Machine-learning estimates, not calculations

Q: What does ML-predicted r²SCAN give for Sn interstitial migration in 4H-silicon carbide (q=+1)?
A: The migration barrier is 1.7 eV.

Task: estimate the ML-predicted r²SCAN result for Ca interstitial migration in zinc-blende gallium phosphide (q=+2).
Answer: migration barrier 1.46 eV

Task: estimate the surrogate r²SCAN result for vacancy-mediated C diffusion on the As sublattice in zinc-blende gallium arsenide (q=-1).
Answer: migration barrier 2.51 eV

Q: What does ML-predicted r²SCAN give for C interstitial migration in diamond-cubic silicon (q=-2)?
A: The migration barrier is 0.68 eV.

Task: estimate the ML-predicted r²SCAN result for Au interstitial migration in tetragonal zirconia (q=+3).
Answer: migration barrier 2.23 eV